Machine-learning estimates, not calculations

1. bulk 2H-WSe2, Nb at a W site next to Ta in place of one W atom: estimated HSE06 binding energy (positive if they attract) (Nb_W(-1) + Ta_W(-1) → Nb_W–Ta_W(-2)) -0.6 eV
2. Si-I, Se on Si's site next to interstitial Cu: surrogate HSE06 (remark: shallow levels aren't counted) transition level above valence band (+2/+1) 0.11 eV
3. zircon-type HfSiO4, diffusion of interstitial vanadium, net charge 0: ML-predicted DFT-r2SCAN migration barrier 0.79 eV
4. cubic Y2O3 (space group Ia-3), first-neighbour pair formed by Na on the Y sublattice and an extra N atom between lattice sites: ML-HSE06 binding energy of the pair in charge state -3 -0.33 eV
5. c-BN, Si on B's site next to Zr on B's site: ML-predicted HSE06 binding energy (positive if they attract) (between neutral defects) 1.85 eV
6. rock-salt MgO, Y substituting for Mg directly beside substitutional Sc on the Mg site: ML-estimated HSE06 binding energy when E_F lies at the valence band's top -0.46 eV
7. bromellite (BeO), complex of substitutional C on the O sublattice and Ga on the Be site: ML-HSE06 binding energy (Fermi level at the conduction band's bottom) -1.36 eV
8. beta-Si3N4, Te on N's site next to a vacancy of N: ML-estimated HSE06 stabilization energy of the pair in Te_N(+1) + v_N(+1) → Te_N–v_N(+2) 0.5 eV
9. fluorite-type CoSi2, vacancy-mediated Pd_Si (V_Si partner): ML-r2SCAN activation energy for migration 1.83 eV
10. monoclinic HfO2 (space group P21/c), Sr at a Hf site paired with a Na_i interstitial: ML-HSE06 binding energy (positive if they attract) (Sr_Hf(-2) + Na_i(+1) → Sr_Hf–Na_i(-1)) 0.66 eV
11. α-quartz SiO2, Mg_Si-Sc_Si pair: estimated HSE06 binding energy (positive if they attract) (Mg_Si(+1) + Sc_Si(0) → Mg_Si–Sc_Si(+1)) 2.01 eV
12. Hf0.5Zr0.5O2 in hafnia's polar orthorhombic form, with Hf and Zr in alternate (001) planes, complex of a single Y atom replacing Zr and W on the Zr sublattice at nearest-neighbour separation: ML-HSE06 energy released by the reaction W_Zr(+2) + Y_Zr(-1) → W_Zr–Y_Zr(+1) 0.43 eV
13. zinc-blende GaAs, Li atom at an interstitial site beside an As vacancy: ML-HSE06 (remark: shallow levels aren't counted) position of the 0/-2 level above the VBM 1.24 eV
14. α-Al2O3 (space group R-3c), one F atom in place of a host O atom adjacent to Ca on the Al sublattice: estimated HSE06 (remark: shallow levels aren't counted) E(0/-2) − E_VBM 7.73 eV
15. wurtzite GaN, Cd_Ga-N_i pair: ML-HSE06 (remark: shallow levels aren't counted) +1/0 ionization level above the VBM 0.96 eV
16. bixbyite In2O3, substitutional Fe on the In site with O at an interstitial site as its nearest neighbour: surrogate HSE06 charge-conserving binding energy for Fe_In(0) + O_i(+2) → Fe_In–O_i(+2) 0.37 eV
17. rutile GeO2, C on the Ge site next to substitutional Ca on the Ge sublattice: surrogate HSE06 binding energy (positive if they attract) (C_Ge(0) + Ca_Ge(-1) → C_Ge–Ca_Ge(-1)) 1.29 eV
18. zinc-blende InP (space group F-43m), As_P-Cd_In complex: ML-estimated HSE06 (remark: shallow levels aren't counted) transition level above valence band (0/-1) 0.18 eV
19. rutile SnO2 (space group P42/mnm), single Zn atom replacing Sn immediately neighbouring Mg occupying one Sn site: ML-estimated HSE06 binding energy of the complex formed via Mg_Sn(-1) + Zn_Sn(-1) → Mg_Sn–Zn_Sn(-2) 0.85 eV
20. zinc-blende ZnS (space group F-43m), nearest-neighbor pair of Hf on the Zn site and F substituting for S: estimated HSE06 neutral complex dissociation energy 1.57 eV
21. CuAu-type InGaAs2, Ba on Ga's site next to Sn on In's site, an ordered alloy: ML-predicted HSE06 pair binding energy (Ba_Ga(0) + Sn_In(+1) → Ba_Ga–Sn_In(+1)) 0.2 eV
22. monoclinic ZrO2, Te_O-Cu_i pair: ML-predicted HSE06 (remark: shallow levels aren't counted) E(+1/-1) − E_VBM 4.52 eV
23. CdTe, +2 state of mobile interstitial Ge, zinc-blende: ML-estimated HSE06 kinetic barrier to long-range diffusion 0.95 eV
24. rutile TiO2 (space group P42/mnm), Te at a site normally held by O and substitutional Si on the Ti site side by side: ML-predicted HSE06 (remark: shallow levels aren't counted) energy of the +7/+6 transition above the valence band top 0.17 eV